Learned estimates of DFT results for real and hypothetical materials

Within ML-HSE06, amorphous Sr0.51Si0.44Ta0.05O1.14N0.25 (remark: a learned potential made the glass) is found to have an estimated energy gap including band tails of 4.18 eV.
amorphous Si77Mg15Ti8 oxynitride with 30% N was studied in ML-HSE06 (remark: a learned potential made the glass), where its estimated energy gap including band tails equals 3.33 eV.